1. Ca₃MgZr₂Ge₈O₂₄(110) surface [#21]: ML-DFT (r2SCAN) scalar surface stress ½ Tr f (positive if tensile) 0.86 N/m